Predictions of a model fitted to DFT (not calculations)

| Formula | Symmetry | Functional | Vibrational contribution to the free energy at 1000 K [meV per atom] |
|---|---|---|---|
| BaMgF2 | R-3m | ML-r2SCAN | -369 |